Estimates for ideal, clean interfaces

Formula	Functional	Remark	Work of separation [J/m²]
TaO2(110) [P42/mnm]/AlF3(10-14) [R-3c]	estimated r2SCAN+rVV10	this method failed a lab check: work of separation	1.2
Ge2As2Te5(0001) [P-3m1]/RbSmSe2(0001) [R-3m]	estimated r2SCAN+rVV10	-	0.34
CuPd(110) coating on Pd2Si(0001)	estimated r2SCAN+rVV10	this method has passed no lab check, and failed one on pairs that react	3.08
FeP2(010) [Pnnm]/MgO2H2(0001) [P-3m1]	estimated r2SCAN+rVV10	-	0.29
Ga(010) on C-ended W2C(110) (ζ-Fe2N structure)	estimated r2SCAN+rVV10	this method has passed no lab check, and failed one on pairs that react	2.24
Ni2In3(10-10) [P-3m1]/NdZn(111) [Pm-3m]	estimated r2SCAN+rVV10	-	2.75
GeF2(011) [P212121]/CdSe(110) [F-43m]	estimated r2SCAN+rVV10	-	0.26
ThN(100) [Fm-3m]/TiRu(111) [Pm-3m]	estimated r2SCAN+rVV10	-	3.28
NbO(100) [Pm-3m]/ScS(100) [Fm-3m]	estimated r2SCAN+rVV10	-	1.48
V6Si5(110) [Ibam]/CuBS2(103) [I-42d]	estimated r2SCAN+rVV10	this method failed a lab check: work of separation	2.3
P6/mmm YSi2(11-20) on P-3m1 Ac2O3(0001)	estimated r2SCAN+rVV10	this method failed a lab check: work of separation	1.48
Ta2AlC(0001) [P63/mmc]/NbIr3(110) [Pm-3m]	estimated r2SCAN+rVV10	-	6.63
SrMg(100) [Pm-3m]/Ni3Se2(10-11) [R32]	estimated r2SCAN+rVV10	-	2.07
HfO2(100) [P42/nmc]/PbF2(111) [Fm-3m]	estimated r2SCAN+rVV10	-	1.43
BaGeF6(10-10) [R-3m]/Zr3GeO8(001) [I-42m]	estimated r2SCAN+rVV10	-	0.56
Ba2BiSbO6(10-14) [R-3]/NaBr(110) [Fm-3m]	estimated r2SCAN+rVV10	-	0.61
P21/m TiS3(001) on Pbam Pb3O4(100)	estimated r2SCAN+rVV10	-	0.29
TbVO4(110) [I41/amd]/ZnSnF6(11-20) [R-3]	estimated r2SCAN+rVV10	-	1.05
AuZn(100) [Pm-3m]/Li2S(110) [Fm-3m]	estimated r2SCAN+rVV10	this method failed a lab check: work of separation	0.96
TiAl(110) [P4/mmm]/LiF(100) [Fm-3m]	estimated r2SCAN+rVV10	this method failed a lab check: work of separation	0.63
TiAlN2(110) [P4/mmm] [rock salt (100)]/HfRu(100) [Pm-3m]	estimated r2SCAN+rVV10	-	3.23
Cu3Au(111) coating on KMgF3(110)	estimated r2SCAN+rVV10	this method failed a lab check: a work of adhesion's change between two substrates	0.48
CoGa(110) [Pm-3m]/CaIn2P2(0001) [P63/mmc]	estimated r2SCAN+rVV10	this method failed a lab check: work of separation	2.12
P4/mmm TaRu(110) on I4/mmm Sr4P2O(101)	estimated r2SCAN+rVV10	this method failed a lab check: work of separation	1.8
SiO2(10-10) [P3221]/RuGa2(010) [Fddd]	estimated r2SCAN+rVV10	-	2.11
ScPt3(100) [Pm-3m]/FePt(001) [P4/mmm]	estimated r2SCAN+rVV10	-	5.58
ZrRh3(100) [Pm-3m]/Al5C3N(0001) [P63/mmc]	estimated r2SCAN+rVV10	this method failed a lab check: work of separation	3
Si2N2O(100) [Cmc21]/CaPdF6(01-12) [R-3]	estimated r2SCAN+rVV10	-	2.01
Mo3Si(110) [Pm-3n]/ZnSnP2(110) [I-42d]	estimated r2SCAN+rVV10	this method failed a lab check: work of separation	3.13
CaTi2O4(001) [Cmcm]/PdCu3(110) [Pm-3m]	estimated r2SCAN+rVV10	-	1.72
Pt(110) [Fm-3m]/TiAl3(001) [I4/mmm]	estimated r2SCAN+rVV10	-	5.52
F-43m SiC(111)A on Pnnm RuAs2(001)	estimated r2SCAN+rVV10	-	3.23